ML-DFT (r2SCAN) predicts that tetragonal Ca$_{2}$Sc$_{4}$Si$_{27}$Y$_{3}$ (space group I4/mmm) has an ε″ (interband, 1.25 eV) of 35.
ML-DFT (r2SCAN) predicts that hexagonal Au$_{6}$Cu$_{5}$Ni (space group P$\bar{6}$2m) has an ε″ (interband, 1.25 eV) of 19.
ML-DFT (r2SCAN) gives Al2NiAg (space group Amm2) an ε″ (interband, 1.25 eV) of 14.
ML-DFT (r2SCAN) predicts that tetragonal Ca$_{2}$Cu$_{3}$N$_{4}$Zn (space group P$\bar{4}$m2) has an ε″ (interband, 1.25 eV) of 4.7.
ML-DFT (r2SCAN) gives Y2ZnSi3 (space group Fmmm) an ε″ (interband, 1.25 eV) of 31.
ML-DFT (r2SCAN) predicts that monoclinic AgAl$_{4}$Mg (space group C2/m) has an ε″ (interband, 1.25 eV) of 40.
ML-r²SCAN+rVV10 gives Sc2TiSb3 (space group I4/mmm) an ε″ (interband, 1.25 eV) of 16.
ML-DFT (r2SCAN) gives orthorhombic MnRhW$_{2}$ (space group Pmm2) an ε″ (interband, 1.25 eV) of 40.
ML-DFT (r2SCAN) predicts that hexagonal AsB$_{4}$GeN$_{2}$ (space group P$\bar{6}$m2) has an ε″ (interband, 1.25 eV) of 7.
ML-DFT (r2SCAN) predicts that tetragonal Cr$_{9}$FeGe$_{2}$ (space group P4/mmm) has an ε″ (interband, 1.25 eV) of 35.
ML-DFT (r2SCAN) predicts that orthorhombic AuNiSc (space group Cmcm) has an ε″ (interband, 1.25 eV) of 23.
ML-DFT (r2SCAN) predicts that Pd2 Si1 Tb1 (space group Fm-3m, cubic) has an ε″ (interband, 1.25 eV) of 19.